Approximate values from a learned model for possibly hypothetical materials.

compound, symmetry, theory, lowest bulk plasmon energy [eV]
BiCaIr2LaRh2Sb3, P4mm, ML-DFT (r2SCAN), 15
La2S4Sc3, P-3m1, ML-DFT (r2SCAN), 14
La2Ru5Sc2Zr, Fmm2, ML-DFT (r2SCAN), 11
Mn2CoTc2Pt2Rh, P4/mmm, ML-DFT (r2SCAN), 13